Estimates, from a fitted model

Columns: ML-estimated maximum zone-centre phonon frequency [cm-1]; ML-estimated bulk modulus B [GPa]; ML-estimated enthalpy of formation ΔH_f [eV/atom]; ML-estimated characteristic Debye temperature [kelvin]; ML-estimated heat conductivity [W m⁻¹ K⁻¹]
Be2 S1 = 699, 92, -0.69, 790, 33.9
TaTlSiBi12S23 = 450, 38.1, -0.44, 180, 0.51
Hg0.73Cd0.27Se = 186, 53, -0.34, 160, 0.98
Ge3 K1 Nb1 O9 = 988, 60, -2.2, 390, 1.99
cubic B1 F3 H4 Mn1 [Pm-3m] = 2558, 28.7, -1.5, 360, 1.94
orthorhombic F4 Se1 [P2_12_12_1] = 750, 10.8, -1.7, 190, 1.28
Ga3 N4 O12 Y1 = 1347, 54, -1.3, 350, 1.93
Ba0.26Ca0.74WO4 = 925, 75, -2.8, 320, 2.75
C6 Ge1 Li2 = 1846, 44.7, 0.20, 420, 13.6
Cl5 P1 = 608, 7.5, -0.75, 160, 1.23
Bi2 Ge1 Se4 = 191, 44.0, -0.34, 180, 0.76
Ba2 O6 Te1 Zn1 = 717, 134, -2.4, 380, 3.11
Nb3.8Ge0.2 = 242, 184, -0.08, 280, 19.3
Sb1 Se1 = 199, 39.8, -0.23, 190, 1.03
RhLa2 = 145, 44.8, -0.55, 150, 3.41
Cu1 O2 Pd1 = 652, 156, -0.74, 340, 11.6
Be2 Cs6 F26 Na7 Sc3 = 690, 36.3, -3.5, 290, 0.98
Cs1 Ge3 Nb1 O9 = 991, 66, -2.2, 380, 1.83
Ag3 Cl18 Eu2 N3 = 683, 16.1, -0.9, 140, 0.64
In2 Ni1 Se4 = 265, 36.0, -0.56, 180, 2.41
B1 F25 I3 Rb3 Sn2 = 822, 15.6, -2.2, 180, 0.69
Al1 Pt2 Sn3 = 258, 123, -0.61, 250, 28.3
LiBr0.54F0.46 = 301, 39.7, -2.4, 360, 1.93
Al4.85Ga0.15C3N = 868, 177, -0.52, 780, 11.3